formula & space group & system & theory & remark & result \\
\hline
non-crystalline SnO$_{2}$-GeO$_{2}$-In$_{2}$O$_{3}$ (molar ratio 67.4:29:3.6) & - & - & ML-r²SCAN+rVV10 & a learned potential made the glass & dens. 5.99 g/cm^3 \\
FeCuO$_{2}$ & R-3m, No. 166 & nitrogen-on-oxygen substitution (N$_{O}$) & ML-HSE06 hybrid DFT & further charges may be stable & (−/0) thermodynamic transition level above the valence band edge 0.39 eV \\